A platinum-for-oxygen substitution (Pt_O) in AgH3C8S2O2 [Pna21] was studied in ML-HSE (remark: further charges may be stable), where its transition level above valence band (+1/0) equals 0.20 eV.
Within ML-r2SCAN with HSE06 band edges, an oxygen-on-sodium antisite defect (O_Na) in NiZnNa2O4 [P2/c] (remark: further charges may be stable) is found to have a transition level above valence band (+1/0) of 1.10 eV.
Within ML-DD-RSH-CAM, a nitrogen self-interstitial (N_i) in GdN [P-1] (remark: further charges may be stable) is found to have a transition level above valence band (+1/0) of 0.67 eV.
O vacancy in SnO2 [Pbca] was studied in ML-HSE (remark: further charges may be stable), where its transition level above valence band (+1/0) equals 2.66 eV.
Within ML-r2SCAN with HSE06 band edges, an oxygen monovacancy (V_O) in Lu2SrO4 [Pnma] (remark: further charges may be stable) is found to have a transition level above valence band (+1/0) of 4.09 eV.
Hydrogen in an interstitial position (H_i) in Ga4HgAs4Se [R3m] was studied in ML-HSE (remark: further charges may be stable), where its transition level above valence band (+1/0) equals 0.93 eV.
Si on Ga's site in AgGaS2 [I-42d] was studied in ML-r2SCAN with HSE06 band edges (remark: further charges may be stable), where its transition level above valence band (+1/0) equals 2.25 eV.
Within ML-HSE, Yb vacancy in K2CaYbSb2 [P-4m2] (remark: further charges may be stable) is found to have a transition level above valence band (+1/0) of 0.49 eV.